Approximate values from a learned model for real and hypothetical materials (not simulated directly)

ML-r2SCAN+rVV10 gives amorphous In66Ge24Al10 oxide (remark: a learned potential made the glass) an energy of formation ΔE$_{f}$ of -1.91 eV atom⁻¹.
ML-r2SCAN+rVV10 predicts that non-crystalline C$_{68}$H$_{32}$ (density 1.698 g/cm³) (remark: a learned potential made the glass) has an energy of formation ΔE$_{f}$ of 0.23 eV atom⁻¹.
ML-r2SCAN+rVV10 predicts that amorphous Al57Si43 oxynitride with 43% N (remark: a learned potential made the glass) has an energy of formation ΔE$_{f}$ of -2.23 eV atom⁻¹.
ML-r2SCAN+rVV10 gives non-crystalline As$_{37}$P$_{11}$Te$_{26}$Se$_{26}$ (remark: a learned potential made the glass) an energy of formation ΔE$_{f}$ of 0.07 eV atom⁻¹.
ML-r2SCAN+rVV10 gives non-crystalline Ge$_{27}$As$_{37}$S$_{36}$ (remark: a learned potential made the glass) an energy of formation ΔE$_{f}$ of -0.07 eV atom⁻¹.
ML-r2SCAN+rVV10 gives non-crystalline 47.7ZrO$_{2}$·38.6TiO$_{2}$·13.6La$_{2}$O$_{3}$ (remark: a learned potential made the glass) an energy of formation ΔE$_{f}$ of -3.61 eV atom⁻¹.
ML-r2SCAN+rVV10 predicts that non-crystalline 45.5TiO$_{2}$·19.8La$_{2}$O$_{3}$·34.7ZrO$_{2}$ (remark: a learned potential made the glass) has an energy of formation ΔE$_{f}$ of -3.62 eV atom⁻¹.
ML-r²SCAN predicts that a-Fe$_{73}$Ta$_{10}$Si$_{17}$ (remark: a learned potential made the glass) has an energy of formation ΔE$_{f}$ of -0.03 eV atom⁻¹.
ML-r²SCAN predicts that amorphous Fe67B28Si5 (remark: a learned potential made the glass) has an energy of formation ΔE$_{f}$ of -0.04 eV atom⁻¹.
ML-r2SCAN+rVV10 predicts that non-crystalline Sb$_{53}$Se$_{18}$S$_{29}$ (remark: a learned potential made the glass) has an energy of formation ΔE$_{f}$ of -0.10 eV atom⁻¹.
ML-r2SCAN+rVV10 gives non-crystalline 86.4SrO·13.6P$_{2}$O$_{5}$ (remark: a learned potential made the glass) an energy of formation ΔE$_{f}$ of -3.10 eV atom⁻¹.
ML-r2SCAN+rVV10 gives non-crystalline 63.9ZnO·25.2In$_{2}$O$_{3}$·10.9Al$_{2}$O$_{3}$ (remark: a learned potential made the glass) an energy of formation ΔE$_{f}$ of -1.92 eV atom⁻¹.
ML-r2SCAN+rVV10 predicts that non-crystalline P$_{12}$Te$_{32}$S$_{56}$ (remark: a learned potential made the glass) has an energy of formation ΔE$_{f}$ of 0.03 eV atom⁻¹.
ML-r2SCAN+rVV10 gives non-crystalline Ta$_{0.87}$Al$_{0.13}$O$_{1.311}$N$_{0.706}$ (remark: a learned potential made the glass) an energy of formation ΔE$_{f}$ of -2.39 eV atom⁻¹.
ML-r2SCAN+rVV10 predicts that non-crystalline 76Nb$_{2}$O$_{5}$·24Na$_{2}$O (remark: a learned potential made the glass) has an energy of formation ΔE$_{f}$ of -2.77 eV atom⁻¹.
ML-r2SCAN+rVV10 predicts that non-crystalline 78.9TiO$_{2}$·15.8SiO$_{2}$·5.3Nb$_{2}$O$_{5}$ (remark: a learned potential made the glass) has an energy of formation ΔE$_{f}$ of -3.19 eV atom⁻¹.